ML-r²SCANh gives Ta12Sc4O35Se [Cm, #8] a predicted band gap in the presence of spin-orbit coupling of 2.6 eV.